| compound | symmetry | functional | R at λ = 650 nm [%] |
|---|---|---|---|
| Sr6Pd2Ga | Immm | ML-r2SCAN meta-GGA | 58 |
| Ca2MgAu2 | Immm | ML-r2SCAN meta-GGA | 75 |
| Sc2NPt2Cu | Ibam | ML-r2SCAN meta-GGA | 49 |
| LaIr4Zn6 | I-42m | ML-r2SCAN meta-GGA | 57 |
| Ba4LaAl6Ga3 | P1 | ML-r2SCAN meta-GGA | 51 |
| MgIrCuIn | F-43m | ML-r2SCAN meta-GGA | 63 |
| Co2TiSn | P63/mmc | ML-r2SCAN meta-GGA | 54 |
| LiZrZnPd | Pnma | ML-r2SCAN meta-GGA | 55 |
| CaPd6SiAs3 | P-6m2 | ML-r2SCAN meta-GGA | 56 |
| Mg6BPd12Ru3Au9 | P-1 | ML-r2SCAN meta-GGA | 63 |
| Sc6AgO2 | P4/mmm | ML-r2SCAN meta-GGA | 51 |
| BaCo2Al9 | P6/mmm | ML-r2SCAN meta-GGA | 58 |
| Y7Si2SnB2Ir3 | P4/mmm | ML-r2SCAN meta-GGA | 49 |
| Mn3GeS2 | P-3m1 | ML-r2SCAN meta-GGA | 50 |
| Y3Mg3Cu2Ag | P-62m | ML-r2SCAN meta-GGA | 65 |
| Pd5Tl3 | Cmcm | ML-r2SCAN meta-GGA | 63 |
| Zr5Au3B | P63/mcm | ML-r2SCAN meta-GGA | 57 |
| NbHf4Mo5 | P4/mmm | ML-r2SCAN meta-GGA | 57 |
| La3RhAu | Cmcm | ML-r2SCAN meta-GGA | 61 |
| Sc6Co5Cu | Immm | ML-r2SCAN meta-GGA | 46 |
| BeY4S5 | I4/m | ML-r2SCAN meta-GGA | 62 |
| PdAg2Sc6 | Immm | ML-r2SCAN meta-GGA | 57 |
| YPdMg2Ga4 | R-3m | ML-r2SCAN meta-GGA | 61 |
| La6Mg6Ag4BP | R-3m | ML-r2SCAN meta-GGA | 60 |
| Ca4Ag2Ga | R-3m | ML-r2SCAN meta-GGA | 74 |
| Hf3RhNi2 | P-31c | ML-r2SCAN meta-GGA | 50 |
| Ba2Pt2P | C2/m | ML-r²SCAN+rVV10 | 40 |
| Ca2TaP | Cmcm | ML-r2SCAN meta-GGA | 42 |
| Dy2Ti4IrRh3C2 | I4/mmm | ML-r2SCAN meta-GGA | 50 |
| Nb6WBi | I4/mmm | ML-r2SCAN meta-GGA | 60 |
| NaCo7 | Fmmm | ML-r2SCAN meta-GGA | 63 |
| GaPtZn | I4mm | ML-r2SCAN meta-GGA | 64 |